Estimated by a model fitted to DFT

## rhombohedral CuAlO2 (11-20) grown on Sr2Ta2O7 (010)
estimated r2SCAN+rVV10 results
work of separation per unit area: 0.97 J m-2

## SrAg5 (10-10) grown on NbSb2 (20-1)
estimated r2SCAN+rVV10 results
work of separation per unit area: 1.81 J m-2

## I4/mcm CuAl2(110) on R3m KNO3(11-20)
estimated r2SCAN+rVV10 results
remark: this method failed a lab check: work of separation
work of separation per unit area: 1.22 J m-2

## Ni3Si (111) grown on In2Si2O7 (010)
estimated r2SCAN+rVV10 results
remark: this method failed a lab check: work of separation
work of separation per unit area: 2 J m-2

## Ti2GaN (10-10) grown on HgCdTe2 (112) [zincblende (110)]
estimated r2SCAN+rVV10 results
remark: this method failed a lab check: work of separation
work of separation per unit area: 1.07 J m-2

## P63/mmc Zn(0001) on Pm-3n Mo3Ge(111)
estimated r2SCAN+rVV10 results
work of separation per unit area: 3.22 J m-2

## Co-terminated CoSi (111) with a CuPd (110) overlayer
estimated r2SCAN+rVV10 results
remark: this method has passed no lab check, and failed one on pairs that react
interface separation energy: 3.4 J m-2

## VB2 (10-11) grown on BaSnO3 (110)
estimated r2SCAN+rVV10 results
remark: this method failed a lab check: work of separation
work of separation per unit area: 2.32 J m-2

## PdTe2 (0001) grown on ScTe (10-10)
estimated r2SCAN+rVV10 results
work of separation per unit area: 0.52 J m-2

## Ti2AlC (0001) grown on GdGaO3 (100)
estimated r2SCAN+rVV10 results
remark: this method failed a lab check: work of separation
work of separation per unit area: 3.38 J m-2

## Ti (0001) grown on SrMg2Bi2 (0001)
estimated r2SCAN+rVV10 results
remark: this method failed a lab check: work of separation
work of separation per unit area: 1.84 J m-2

## cubic C (111) grown on InSb (111)A
estimated r2SCAN+rVV10 results
work of separation per unit area: 2.96 J m-2

## YB6 (111) with a Ba (110) overlayer
estimated r2SCAN+rVV10 results
remark: this method has passed no lab check, and failed one on pairs that react
interface separation energy: 1.33 J m-2

## DyH2 (110) grown on Pb (111)
estimated r2SCAN+rVV10 results
work of separation per unit area: 0.92 J m-2

## Ag(111) on Al2SiO5(001) (andalusite structure)
estimated r2SCAN+rVV10 results
remark: this method failed a lab check: a work of adhesion's change between two substrates
interface separation energy: 0.64 J m-2

## ZrGe (001) grown on Ti2O (01-11)
estimated r2SCAN+rVV10 results
work of separation per unit area: 2.62 J m-2